# Approximate values from a learned model for known or invented materials

Q: What does ML-DFT (r2SCAN) give for tetragonal Nb2NiTe10Pd in P4mm, no. 99?
A: The bulk resistivity at room temperature is 92 micro-ohm cm.

Q: What does ML-HSE06 + SOC give for Si0.75Ge0.25/Si0.3125Ge0.6875 on Ge(001) (remark: this method failed a lab check)?
A: The ΔE_c (second layer relative to the first layer) is 0.43 eV.

Task: estimate the ML-RPBE result for the (310) facet of tetragonal W5Ga4 in I4/mmm, no. 139.
Answer: C adsorption energy (RPBE) 1.61 eV

Task: estimate the ML-r2SCAN+U result for the (20-1) facet of monoclinic Sr2MgMoO6 in C2/m, no. 12 (from the bulk band edges).
Answer: IP 4.72 eV